Machine-learning estimates for materials that may not exist:

Task: estimate the ML-DFT (r2SCAN) result for ordered Ba0.25Ca0.75Au [P4/mmm].
Answer: predicted band gap 0.00 eV

Task: estimate the ML-r2SCAN with HSE06 band edges result for a F atom occupying an O lattice site in BaLa4O7 [Pnma] (at the chemical potential limit most favorable to the defect) (remark: further charges may be stable).
Answer: formation energy with Fermi level in mid gap -1.35 eV

Task: estimate the ML-hybrid DFT (HSE06) result for InSn2Se3 [I4/mmm].
Answer: predicted band gap 0.00 eV

Q: What does ML-DFT (r2SCAN) give for Mo4Cr2Pd3C3 [C2/c]?
A: The energy of formation is -0.08 eV/atom.